Surrogate-model predictions

crystal & symmetry & case & functional & remark & result \\
\hline
corundum (Al$_2$O$_3$) & - & complex of a substitutional La impurity at the Al site and a substitutional Ga impurity at the Al site ($\mathrm{La_{Al}}$–$\mathrm{Ga_{Al}}$) & ML-estimated hybrid DFT (HSE06) & - & binding energy of the complex (positive = bound) for $\mathrm{Ga_{Al}}^{0}$ + $\mathrm{La_{Al}}^{+}$ → ($\mathrm{Ga_{Al}}$–$\mathrm{La_{Al}}$)$^{+}$ 0.19 eV \\
cubic BN & - & complex of the H interstitial and a substitutional In impurity at the B site ($\mathrm{H_{i}}$–$\mathrm{In_{B}}$) & surrogate hybrid DFT (HSE06) & - & binding energy of the complex (positive = bound) for $\mathrm{In_{B}}^{0}$ + $\mathrm{H_{i}}^{+}$ → ($\mathrm{In_{B}}$–$\mathrm{H_{i}}$)$^{+}$ 0.71 eV \\
bixbyite Sc$_2$O$_3$ & - & migration of the Nb interstitial, q = +5 & estimated DFT (r2SCAN) & - & migration barrier 2.23 eV \\
ZnO & - & migration of the Nb interstitial, q = +2 & estimated DFT (r2SCAN) & - & migration barrier 0.94 eV \\
diamond cubic Si & Fd-3m & Nb on Si's site next to interstitial F & surrogate hybrid DFT (HSE06) & shallow levels aren't counted & (0/2+) level relative to the valence band maximum 0.27 eV \\
rock-salt ZrN & - & diffusion of the $\mathrm{Ba_{N}}$-$\mathrm{V_{N}}$ complex & ML-DFT (r2SCAN) & - & migration barrier 3.5 eV \\
α-quartz SiO$_2$ & - & complex of interstitial O and the K interstitial ($\mathrm{O_{i}}$–$\mathrm{K_{i}}$) & estimated hybrid DFT (HSE06) & - & binding energy of the complex (positive = bound) for $\mathrm{K_{i}}^{+}$ + $\mathrm{O_{i}}^{-}$ → ($\mathrm{K_{i}}$–$\mathrm{O_{i}}$)$^{0}$ 1.7 eV \\
NiSi & Pnma & O migration by the vacancy mechanism, orthorhombic, on Si's site, paired with a vacancy of Si & surrogate DFT (r2SCAN) & - & migration barrier 1.45 eV \\
monoclinic ZrO2 & P21/c & La on Zr's site next to Sn on Zr's site & surrogate hybrid DFT (HSE06) & - & binding energy of the complex (positive = bound) for $\mathrm{La_{Zr}}^{0}$ + $\mathrm{Sn_{Zr}}^{0}$ → ($\mathrm{La_{Zr}}$–$\mathrm{Sn_{Zr}}$)$^{0}$ 0.43 eV \\
polar orthorhombic HfO$_2$ & - & migration of the Co interstitial, q = +2 & ML-DFT (r2SCAN) & - & migration barrier 2.71 eV \\
GaAs & - & complex of a substitutional P impurity at the Ga site and a substitutional In impurity at the Ga site ($\mathrm{P_{Ga}}$–$\mathrm{In_{Ga}}$) & surrogate hybrid DFT (HSE06) & shallow levels aren't counted & (0/+) level's depth below the conduction band minimum 0.52 eV \\
4H-SiC & - & diffusion of the $\mathrm{Na_{C}}$-$\mathrm{V_{C}}$ complex, q = +1 & ML-DFT (r2SCAN) & - & migration barrier 4.66 eV \\
GeO2 & P3121 & H migration by the interstitial mechanism, α-quartz, charge -1 & surrogate DFT (r2SCAN) & - & migration barrier 0.88 eV \\
AlN & - & migration of the Cr interstitial, q = +2 & estimated hybrid DFT (HSE06) & - & migration barrier 2.38 eV \\
NiSi2 & Fm-3m & Ru migration by the vacancy mechanism, fluorite-type, on Si's site, paired with a vacancy of Si & estimated DFT (r2SCAN) & - & migration barrier 2.05 eV \\
wurtzite GaN & P63mc & La on Ga's site next to Sc on Ga's site & surrogate hybrid DFT (HSE06) & - & binding energy of the complex (positive = bound) for $\mathrm{La_{Ga}}^{+}$ + $\mathrm{Sc_{Ga}}^{0}$ → ($\mathrm{La_{Ga}}$–$\mathrm{Sc_{Ga}}$)$^{+}$ 0.08 eV \\